Machine-learning estimates, not calculations

Q: What does ML-predicted HSE06 give for the Ca_Si–Nᵢ complex in α-quartz SiO₂ (space group P3₂21)?
A: The association energy (Ca_Si¹⁺ + Nᵢ¹⁺ -> (Ca_Si-Nᵢ)²⁺, energy released on pairing) is 2.32 eV.

Task: estimate the ML-predicted HSE06 result for the Bi_C–Fᵢ complex in 4H-SiC.
Answer: association energy (Bi_C¹⁺ + Fᵢ¹⁺ -> (Bi_C-Fᵢ)²⁺, energy released on pairing) 0.5 eV

Q: What does surrogate HSE06 give for the Ga_Hf–Y_Hf complex in HfSiO₄ (space group I4₁/amd) (remark: shallow levels aren't counted)?
A: The E_CBM - E(1-/0) is 6.42 eV.

Q: What does surrogate HSE06 give for the Cu_Ga–Nᵢ complex in GaAs?
A: The association energy (neutral defects, energy released on pairing) is 0.97 eV.

Q: What does surrogate HSE06 give for vanadium diffusing interstitially in C (space group Fd3̄m) (diamond-cubic, 3+ charge state)?
A: The migration barrier is 2.35 eV.

Q: What does ML-predicted HSE06 give for Se on N's site next to interstitial N in wurtzite AlN (space group P63mc)?
A: The association energy (neutral defects, energy released on pairing) is 3.58 eV.

Q: What does ML-estimated HSE06 give for the Vac_Zn–Crᵢ complex in ZnO?
A: The association energy (p-type limit, E_F = E_v, energy released on pairing) is 3.09 eV.

Task: estimate the ML-HSE06 result for the Mg_Cu–Sc_Cu complex in cuprite Cu₂O.
Answer: association energy (Mg_Cu⁰ + Sc_Cu¹⁺ -> (Mg_Cu-Sc_Cu)¹⁺, energy released on pairing) 0.65 eV

Q: What does estimated HSE06 give for the Zn_Si–Mnᵢ complex in Si?
A: The association energy (Zn_Si¹⁻ + Mnᵢ¹⁺ -> (Zn_Si-Mnᵢ)⁰, energy released on pairing) is 2.01 eV.

Task: estimate the ML-estimated HSE06 result for the Cd_Ga–In_Ga complex in GaP.
Answer: association energy (p-type limit, E_F = E_v, energy released on pairing) -0.01 eV

Q: What does ML-estimated r2SCAN give for diffusion of N-site Zn via N vacancies in ZrN (space group Fm3̄m) (rock-salt)?
A: The migration barrier is 4.2 eV.

Task: estimate the ML-predicted HSE06 result for Ga on Si's site next to interstitial C in beta-Si3N4 (space group P63/m) (remark: shallow levels aren't counted).
Answer: E(2-/1-) - E_VBM 4.25 eV

Q: What does ML-r2SCAN give for diffusion of Mo-site N via Mo vacancies in Mo?
A: The migration barrier is 1.4 eV.

Q: What does ML-predicted HSE06 give for the As_Mo–Y_Mo complex in 2H-MoS₂ (space group P6₃/mmc)?
A: The association energy (neutral defects, energy released on pairing) is 0.91 eV.

Q: What does ML-HSE06 give for the Cl_O–Mnᵢ complex in bixbyite In₂O₃?
A: The association energy (Cl_O¹⁺ + Mnᵢ⁰ -> (Cl_O-Mnᵢ)¹⁺, energy released on pairing) is -0.05 eV.

Q: What does ML-predicted HSE06 give for the F_O–Mo_Ge complex in rutile GeO₂?
A: The association energy (F_O¹⁺ + Mo_Ge²⁺ -> (F_O-Mo_Ge)³⁺, energy released on pairing) is -0.85 eV.

Task: estimate the ML-estimated HSE06 result for the B_Si–Coᵢ complex in Si₂N₂O (space group Cmc2₁).
Answer: association energy (B_Si¹⁻ + Coᵢ¹⁺ -> (B_Si-Coᵢ)⁰, energy released on pairing) 1.42 eV

Task: estimate the surrogate HSE06 result for the Lu_Al–Cuᵢ complex in θ-Al₂O₃ (space group C2/m) (remark: shallow levels aren't counted).
Answer: E(1+/2+) - E_VBM 2.13 eV

Q: What does estimated HSE06 give for Te on O's site next to Zr on Hf's site in monoclinic HfO2 (space group P21/c)?
A: The association energy (Te_O⁶⁺ + Zr_Hf⁰ -> (Te_O-Zr_Hf)⁶⁺, energy released on pairing) is 0.06 eV.

Task: estimate the ML-predicted HSE06 result for the Lu_Ca–Clᵢ complex in fluorite CaF₂.
Answer: association energy (neutral defects, energy released on pairing) 5.18 eV

Task: estimate the ML-HSE06 result for the Hf_Cd–Mn_Cd complex in CdTe.
Answer: association energy (n-type limit, E_F = E_c, energy released on pairing) 0.69 eV

Task: estimate the ML-estimated HSE06 result for Ga on Zr's site next to interstitial Cu in monoclinic ZrO2 (space group P21/c).
Answer: association energy (E_F = E_v + E_g/2, energy released on pairing) 0.94 eV

Task: estimate the surrogate HSE06 result for the Ca_In–P_In complex in InP.
Answer: association energy (Ca_In¹⁻ + P_In⁰ -> (Ca_In-P_In)¹⁻, energy released on pairing) 0.27 eV

Q: What does ML-predicted HSE06 give for Co migration by the interstitial mechanism in YF3 (space group Pnma) (orthorhombic, charge +3)?
A: The migration barrier is 1.93 eV.

Q: What does ML-estimated HSE06 give for the C_O–Si_La complex in hexagonal La₂O₃ (space group P3̄m1)?
A: The association energy (C_O⁶⁺ + Si_La¹⁺ -> (C_O-Si_La)⁷⁺, energy released on pairing) is 0.93 eV.

Task: estimate the ML-estimated HSE06 result for the Ca_Zn–W_Ga complex in InGaZnO₄ (space group P2/m) (an ordered alloy) (remark: shallow levels aren't counted).
Answer: E(1+/2+) - E_VBM 2.58 eV

Task: estimate the estimated HSE06 result for the C_Ga–Nb_Ga complex in GaN.
Answer: association energy (C_Ga¹⁺ + Nb_Ga²⁺ -> (C_Ga-Nb_Ga)³⁺, energy released on pairing) -0.08 eV

Task: estimate the ML-HSE06 result for the Mg_Ga–Zn_Ga complex in CuAu-I ordered InGaAs₂ (an ordered alloy).
Answer: association energy (Mg_Ga¹⁻ + Zn_Ga¹⁻ + h⁺ -> (Mg_Ga-Zn_Ga)¹⁻, energy released on pairing) -0.1 eV

Task: estimate the ML-estimated r2SCAN result for Sn diffusing interstitially in LaAlO₃ (space group R3̄c) (rhombohedral, 4+ charge state).
Answer: migration barrier 2.26 eV

Q: What does ML-predicted HSE06 give for the Be_Zn–Ga_Zn complex in ZnTe (remark: shallow levels aren't counted)?
A: The E_CBM - E(1-/1+) is 0.18 eV.

Task: estimate the ML-predicted r2SCAN result for W diffusing interstitially in SnO₂ (space group P4₂/mnm) (rutile, 4+ charge state).
Answer: migration barrier 1.73 eV

Task: estimate the ML-estimated HSE06 result for the Ti_W–Vac_W complex in 2H-WS₂ (space group P6₃/mmc).
Answer: association energy (Ti_W¹⁻ + Vac_W¹⁻ -> (Ti_W-Vac_W)²⁻, energy released on pairing) 0.49 eV